ML estimates for known or invented materials.

We ran ML-r2SCAN+U on YVSnO5 [C2/c] and found that its universal elastic anisotropy (AU) is 3.5.
When Ta2Co2Mo3Pd3Au5 [P4/nmm] is calculated with ML-r2SCAN, the C13 is 151 GPa.
We ran ML-r2SCAN on BaZn2BIr4 [Imma] and found that its solar absorptance αs (opaque) is 41.7 %.
We ran ML-r2SCAN+rVV10 on Ta2PtTe6 [C2/m] and found that its 400–700 nm absorption cross section per volume of a sphere in water in the small-particle limit is 10.7 μm²/μm³.